Estimates for ideal, clean interfaces

At the ML-predicted r2SCAN+rVV10 level, the hexagonal WN (10-10)/orthorhombic FeP$_{2}$ (001) interface (remark: this method failed a lab check: work of separation) shows a work of separation of 2.1 J/m².

At the ML-predicted r2SCAN+rVV10 level, the bcc Nb (110)/cubic Mo$_{3}$Ga (110) interface shows a work of separation of 4.8 J/m².

At the ML-predicted r2SCAN+rVV10 level, the hexagonal Nb$_{4}$AlC$_{3}$ (0001)/trigonal TiTe$_{2}$ (0001) interface shows a work of separation of 1.9 J/m².

According to ML-predicted r2SCAN+rVV10, R-3c LaCuO3(01-12) on Fm-3m Al(100) has a work of separation of 7.2 J/m².

At the ML-predicted r2SCAN+rVV10 level, Pm-3m AuZn(110) on Cmcm TaB(001) shows a work of separation of 3.3 J/m².

According to ML-predicted r2SCAN+rVV10, the rhombohedral Ni$_{3}$S$_{2}$ (10-11)/cubic Cu$_{3}$TaS$_{4}$ (100) interface (remark: this method failed a lab check: work of separation) has a work of separation of 1.1 J/m².

According to ML-predicted r2SCAN+rVV10, Pm-3m LaAlO3(100) on Fm-3m LiCl(100) has a work of separation of 0.9 J/m².

At the ML-predicted r2SCAN+rVV10 level, the tetragonal V$_{5}$Si$_{3}$ (100)/tetragonal PdHg (101) interface shows a work of separation of 3 J/m².

According to ML-predicted r2SCAN+rVV10, the CsCl-type NdCd (110)/monoclinic MoO$_{2}$ (10-1) interface has a work of separation of 2.5 J/m².

At the ML-predicted r2SCAN+rVV10 level, Cu (111) on a Mo-terminated MoB$_{2}$ (0001) substrate (remark: this method has passed no lab check, and failed one on pairs that react) shows a work of separation of 4 J/m².

According to ML-predicted r2SCAN+rVV10, the rhombohedral CuAlO$_{2}$ (01-12)/cubic C (100) interface has a work of separation of 2.6 J/m².

According to ML-predicted r2SCAN+rVV10, the C15 YRh$_{2}$ (110)/cubic Dy$_{2}$O$_{3}$ (110) interface (remark: this method failed a lab check: work of separation) has a work of separation of 2.1 J/m².

At the ML-predicted r2SCAN+rVV10 level, the tetragonal Nb$_{3}$B$_{2}$ (100)/orthorhombic SrSn (111) interface shows a work of separation of 2.3 J/m².

At the ML-predicted r2SCAN+rVV10 level, the cubic GaAs (111)B/trigonal CaMg$_{2}$Bi$_{2}$ (0001) interface shows a work of separation of 1.2 J/m².

According to ML-predicted r2SCAN+rVV10, the cubic MgRh$_{2}$O$_{4}$ (110)/tetragonal Ba$_{2}$CaWO$_{6}$ (112) interface has a work of separation of 3.3 J/m².

At the ML-predicted r2SCAN+rVV10 level, the hexagonal Zr$_{5}$Si$_{3}$ (10-11)/cubic ScAl$_{3}$ (110) interface shows a work of separation of 2.9 J/m².